Estimated by a model fitted to DFT

1. 4H-silicon carbide (space group P63mc), V(Si)-mediated H(Si) diffusion, charge state +1: ML-predicted DFT-r2SCAN migration barrier 4.06 eV